Properties predicted by machine learning:

Calculations on a NbGa gate electrode on a-Al2O3 with ML-r2SCAN (remark: a learned potential made the glass) yield a W_sep (unrelaxed) of 1.0 J/m^2.
With ML-r2SCAN, we obtain for TaSc on amorphous HfSiO4 (remark: a learned potential made the glass) a W_sep (unrelaxed) of 3.2 J/m^2.
With ML-r2SCAN, we obtain for InMo on amorphous ZrO2 (remark: a learned potential made the glass) a W_sep (unrelaxed) of 0.7 J/m^2.
Calculations on a Zr3W gate electrode on a-HfO2, with 2 interfacial O atoms per nm² with ML-r2SCAN (remark: a learned potential made the glass) yield a W_sep (unrelaxed) of 3.6 J/m^2.
Calculations on a Zn3V gate electrode on a-HfO2 with ML-r2SCAN (remark: a learned potential made the glass) yield a W_sep (unrelaxed) of 1.1 J/m^2.
Calculations on a largely disordered PtSc gate electrode on a-Al2O3, with 7 interfacial O atoms per nm² with ML-r2SCAN (remark: a learned potential made the glass) yield a W_sep (unrelaxed) of 3.3 J/m^2.
With ML-r2SCAN, we obtain for largely disordered ReTl on amorphous ZrO2 (remark: a learned potential made the glass) a W_sep (unrelaxed) of 0.6 J/m^2.
With ML-r2SCAN, we obtain for an InPt gate electrode on a-HfSiO4 (remark: a learned potential made the glass) a W_sep (unrelaxed) of 0.5 J/m^2.
With ML-r2SCAN, we obtain for a crystalline YZrN2 gate electrode on a-HfSiO4 (remark: a learned potential made the glass) a W_sep (unrelaxed) of 1.7 J/m^2.
Calculations on an Ag3Tc gate electrode on a-HfO2, with 2 interfacial O atoms per nm² with ML-r2SCAN (remark: a learned potential made the glass) yield a W_sep (unrelaxed) of 1.7 J/m^2.
Calculations on a crystalline AgTi gate electrode on a-ZrO2, with 4.5 interfacial O atoms per nm² with ML-r2SCAN (remark: a learned potential made the glass) yield a W_sep (unrelaxed) of 3.7 J/m^2.
Calculations on an Au3Ti gate electrode on a-Al2O3 with ML-r2SCAN (remark: a learned potential made the glass) yield a W_sep (unrelaxed) of 1.4 J/m^2.
Calculations on a Be3Hf gate electrode on a-SiO2 with ML-r2SCAN (remark: a learned potential made the glass) yield a W_sep (unrelaxed) of 2.6 J/m^2.
Calculations on a crystalline Ta3ZrN4 gate electrode on a-Al2O3, with 4.5 interfacial O atoms per nm² with ML-r2SCAN (remark: a learned potential made the glass) yield a W_sep (unrelaxed) of 4.2 J/m^2.
Calculations on a Pt3Cd gate electrode on a-ZrO2 with ML-r2SCAN (remark: a learned potential made the glass) yield a W_sep (unrelaxed) of 1.3 J/m^2.
With ML-r2SCAN, we obtain for a Co3Bi gate electrode on a-ZrO2, with 2 interfacial O atoms per nm² (remark: a learned potential made the glass) a W_sep (unrelaxed) of 1.1 J/m^2.
With ML-r2SCAN, we obtain for a Sc3Au gate electrode on a-HfSiO4 (remark: a learned potential made the glass) a W_sep (unrelaxed) of 3.1 J/m^2.
Calculations on a crystalline W3LaC4 gate electrode on a-HfSiO4, with 4.5 interfacial O atoms per nm² with ML-r2SCAN (remark: a learned potential made the glass) yield a W_sep (unrelaxed) of 1.7 J/m^2.
Calculations on a crystalline Nb3HfC4 gate electrode on a-HfO2, with 7 interfacial O atoms per nm² with ML-r2SCAN (remark: a learned potential made the glass) yield a W_sep (unrelaxed) of 2.8 J/m^2.
With ML-r2SCAN, we obtain for a crystalline Pd gate electrode on a-Al2O3 (remark: a learned potential made the glass) a W_sep (unrelaxed) of 1.0 J/m^2.
Calculations on an Os3Mg gate electrode on a-SiO2 with ML-r2SCAN (remark: a learned potential made the glass) yield a W_sep (unrelaxed) of 1.5 J/m^2.
With ML-r2SCAN, we obtain for a Zr3Ag gate electrode on a-SiO2 (remark: a learned potential made the glass) a W_sep (unrelaxed) of 1.7 J/m^2.
With ML-r2SCAN, we obtain for a Re3Lu gate electrode on a-ZrO2 (remark: a learned potential made the glass) a W_sep (unrelaxed) of 3.7 J/m^2.
Calculations on an AlMo gate electrode on a-HfO2 with ML-r2SCAN (remark: a learned potential made the glass) yield a W_sep (unrelaxed) of 2.1 J/m^2.